1. KCdIrCl6 (P-31c): ML-r2SCAN+rVV10 shifted to the HSE06 gap refractive index at a wavelength of 589 nm 1.85
2. KCrMo2O8 (P-3m1): ML-r2SCAN+U shifted to the HSE06 gap refractive index at a wavelength of 589 nm 1.97
3. ZnNbO3F (P2_1/m): ML-r2SCAN+U shifted to the HSE06 gap refractive index at a wavelength of 589 nm 1.99
4. KAuNb2S4 (P222_1): ML-r2SCAN shifted to the HSE06 gap refractive index at a wavelength of 589 nm 3.92
5. C24H20GaCl4P (I-4): ML-r2SCAN+rVV10 shifted to the HSE06 gap refractive index at a wavelength of 589 nm 1.81
6. BaTa8O16 (P-1): ML-r2SCAN+U shifted to the HSE06 gap refractive index at a wavelength of 589 nm 2.55
7. Ba2MgVF10 (Cmc21): ML-r2SCAN+U shifted to the HSE06 gap refractive index at a wavelength of 589 nm 1.57
8. Li2MgCl4 (P4_122): ML-r2SCAN+rVV10 shifted to the HSE06 gap refractive index at a wavelength of 589 nm 1.70